Estimates, from a fitted model

# ML-estimated band-gap energy [electron-volts]; ML-estimated thermal conductivity [W/(cm K)]
Ti0.03Zr0.97O2 (space group #191), 4.8 0.0497
Si0.7GeC0.3, 1.0 0.235
CeOF (cerium oxide fluoride), 3.1 0.0432
RbTlS, 1.9 0.0075
Ag2Cd0.99Zn0.01SiS4 (space group #31), 2.7 0.0057
SrGe0.9Sn0.1F7, 8.2 0.0213
Ba6Ge7S20, 3.2 0.0118
In0.86Cu1.14Se2.3, 0.9 0.0277
K0.8Na2.2Bi (space group #194), 0.16 0.0142
O6TaYZn2, 4.1 0.0282
Al4Te3, 1.5 0.0228
ordered Rb0.2Na1.8Te, 2.5 0.0151
Mg1.89Ni0.11SiO4, 6.3 0.062
SnH5CI2.43Br0.57N2, 1.7 0.0108
Ti0.97Mg0.03O2, 3.2 0.067
RbPb2Br4.8Cl0.2, 3.5 0.00315